# Approximate values from a learned model for real and hypothetical materials (not first-principles results)

* amorphous Zr31Y30Ta25Sc14 oxide: ML-r2SCAN+rVV10 (remark: a learned potential made the glass) tensile modulus 122 GPa
* amorphous Zr0.41Hf0.31Al0.28O1.42N0.29: ML-r2SCAN+rVV10 (remark: a learned potential made the glass) tensile modulus 151 GPa
* amorphous TeO2–TiO2–ZrO2 (52 mol% TeO2, 34 mol% TiO2, 14 mol% ZrO2): ML-r2SCAN+rVV10 (remark: a learned potential made the glass) tensile modulus 65 GPa
* amorphous Ni64Ta14Ti10N12 (at.%): ML-DFT-r2SCAN (remark: a learned potential made the glass; the modulus is about 15% above a fully relaxed glass's) tensile modulus 140 GPa